# Approximate values from a learned model

a-SnO2–SiO2–Ga2O3 (60.2 mol% SnO2, 32.3 mol% SiO2, 7.5 mol% Ga2O3) by ML-r2SCAN+rVV10 (remark: a learned potential made the glass) -> density 5.0 g/cm³
a-Al0.66Ge0.34O1.05N0.41 by ML-r2SCAN+rVV10 (remark: a learned potential made the glass) -> density 3.8 g/cm³
a-In17Si19Te64 (at.%) by ML-r2SCAN+rVV10 (remark: a learned potential made the glass) -> density 4.9 g/cm³
a-In2O3-SnO2 (molar ratio 65.3:34.7) by ML-r2SCAN+rVV10 (remark: a learned potential made the glass) -> density 6.8 g/cm³
a-Ge50Sb23S27 (at.%) by ML-r2SCAN+rVV10 (remark: a learned potential made the glass) -> density 4.8 g/cm³
a-SiO2–B2O3–Al2O3 (90.1 mol% SiO2, 5.5 mol% B2O3, 4.4 mol% Al2O3) by ML-r2SCAN+rVV10 (remark: a learned potential made the glass) -> density 2.2 g/cm³
a-TiO2–Nb2O5–Ga2O3–ZrO2 (74.9 mol% TiO2, 12.9 mol% Nb2O5, 4.1 mol% Ga2O3, 8.2 mol% ZrO2) by ML-r2SCAN+rVV10 (remark: a learned potential made the glass) -> density 4.3 g/cm³
amorphous Sb13Ta31Se44S12 by ML-r2SCAN+rVV10 (remark: a learned potential made the glass) -> density 7.6 g/cm³